{"formula": "Be4MgSe5(310)", "sg": "I-4", "xc": "ML-r2SCAN+rVV10", "ionization potential [eV]": 6.27}
{"formula": "ordered Mg0.2Zn0.8Te(10-10)", "sg": "P3m1", "xc": "ML-r²SCAN", "ionization potential [eV]": 5.56}
{"formula": "AsGeTe3(01-15)", "sg": "R-3", "xc": "ML-r2SCAN+rVV10", "ionization potential [eV]": 4.98}
{"formula": "O9Pr4Ra3(01-15)", "sg": "R32", "xc": "ML-r²SCAN", "remark": "4f levels left out", "ionization potential [eV]": 3.73}
{"formula": "Ba4Pu3O10", "sg": "I4/mmm", "case": "(112) surface", "xc": "ML-r²SCAN", "ionization potential [eV]": 3.05}
{"formula": "BiNaSr(21-30)", "sg": "P-62m", "xc": "ML-r2SCAN+rVV10", "ionization potential [eV]": 2.96}
{"formula": "N4Si2Sn(100)", "sg": "Fd-3m", "xc": "ML-r²SCAN", "ionization potential [eV]": 5.34}
{"formula": "MoO8P2(001)", "sg": "P21212", "xc": "ML-r²SCAN", "ionization potential [eV]": 8.88}
{"formula": "O13Pu4SbSn2V(001)", "sg": "P21", "xc": "ML-r²SCAN", "ionization potential [eV]": 4.47}
{"formula": "Bi2CdCs4(10-17)", "sg": "R-3m", "xc": "ML-r²SCAN", "ionization potential [eV]": 2.43}
{"formula": "Bi3O18Si6Tl(41-50)", "sg": "P3", "xc": "ML-r²SCAN", "ionization potential [eV]": 6.67}
{"formula": "BBaInO4(100)", "sg": "Pnma", "xc": "ML-r2SCAN+rVV10", "ionization potential [eV]": 5.44}
{"formula": "O15Rb3Sc2Sn3Tl3(310)", "sg": "Cm", "xc": "ML-r²SCAN", "ionization potential [eV]": 5.18}
{"formula": "CsAlTe2S", "sg": "C2/c", "case": "(010) surface", "xc": "ML-r2SCAN+rVV10", "ionization potential [eV]": 4.48}
{"formula": "ErSe3Tl3(001)", "sg": "P21/m", "xc": "ML-r²SCAN", "remark": "4f levels left out", "ionization potential [eV]": 4.37}
{"formula": "NaAlH4", "sg": "P21/c", "case": "(103) surface", "xc": "ML-r²SCAN", "ionization potential [eV]": 6.48}
{"formula": "Ge5N8Zn2(100)", "sg": "P21/m", "xc": "ML-r²SCAN", "ionization potential [eV]": 5.42}
{"formula": "HgO25S4Ti7(010)", "sg": "Pnnm", "xc": "ML-r2SCAN+rVV10", "ionization potential [eV]": 7.13}
{"formula": "AlPSe(100)", "sg": "P21/m", "xc": "ML-r2SCAN+rVV10", "ionization potential [eV]": 5.37}
{"formula": "CuLaMgTe3(011)", "sg": "C2221", "xc": "ML-r²SCAN", "ionization potential [eV]": 5.10}
{"formula": "Mg2MnTe3(010)", "sg": "Cc", "xc": "ML-r2SCAN+rVV10", "ionization potential [eV]": 5.92}
{"formula": "GaSeCl", "sg": "Pmn21", "case": "(010) surface", "xc": "ML-r2SCAN+rVV10", "ionization potential [eV]": 7.59}
{"formula": "YAg3Si2Se7", "sg": "P63/m", "case": "(10-10) surface", "xc": "ML-r²SCAN", "ionization potential [eV]": 5.66}
{"formula": "SbTbTe3(100)", "sg": "Pnma", "xc": "ML-r²SCAN", "remark": "4f levels left out", "ionization potential [eV]": 5.13}